A fitted model's guesses for known or invented materials (not first-principles results).

[ML-r2SCAN+rVV10 with HSE06 band edges] WMoS4 [No. 187], W-site Nb (Nb_W), in the growth that favours it most (remark: further charges may be stable): defect formation energy E^f for a mid-gap Fermi level = -0.41 eV